Surrogate-model predictions

monoclinic hafnium dioxide (space group #14), B at the Hf position neighboring Na at the Hf position (B_Hf–Na_Hf)
functional: estimated hybrid DFT (HSE06)
binding energy (positive if they attract) (B_Hf(0) + Na_Hf(0) → B_Hf–Na_Hf(0)): 1.73 eV

carborundum (space group #186), Co–vacancy pair moving on the Si sublattice, 4H, triply positive
functional: estimated DFT (r2SCAN)
migration barrier: 5.26 eV